P2Pb3C6S6N4(100) surface in Pnma, #62 by ML-r2SCAN => ionization energy 6.27 eV
Ga2VHf5 in Cm, #8 by ML-r2SCAN => bulk modulus 115 GPa
La6CSe2 in P2_1/c, #14 by ML-r2SCAN+rVV10 => plasma frequency 1.55 eV
monolayer MoS2 on Ru(10-10) by ML-r2SCAN+rVV10 with HSE06 band edges (remark: this method failed a lab check) => electron barrier 0.83 eV
LaPdCd in P-62m, (11-21) surface by ML-r2SCAN => surface energy 0.93 J/m2
MgYLiF6 in P312, #149 by ML-r2SCAN => shear modulus 39.9 GPa
In3Ru in contact with amorphous ZrO2 by ML-r2SCAN (remark: a learned potential made the glass; this method failed a lab check) => effective work function 3.97 eV
In3PtK(102) surface in P4/nmm, #129 by ML-RPBE => adsorption energy of O by RPBE 0.15 eV
amorphous SiO2–HfO2 dielectric stack incorporating a layer of Be–P–O with cation fractions of 50% Be and 50% P by ML-r2SCAN (remark: a learned potential made the glass; this method failed a lab check; the HfO2 is largely crystalline) => threshold shift -0.133 V
YCoNiB2 in I-4m2 by ML-r2SCAN => estimated band gap 0.00 eV
Ni6GeO8 in Fm-3m by ML-r2SCAN => static permittivity 10.2
Co2NaS2 in Pnma, #62, neutral S vacancy, S-rich by ML-r2SCAN => defect formation energy 3.13 eV